Q: What does ML-r²SCAN+rVV10 with HSE06 band edges give for the palladium(100)–monolayer tin selenide interface (remark: this method failed a lab check)?
A: The electron barrier height is 0.6 eV.

Task: estimate the ML-r²SCAN+rVV10 with HSE06 band edges result for the molybdenum disilicide (110)–monolayer titanium trisulfide interface (remark: this method failed a lab check).
Answer: electron barrier height 0.2 eV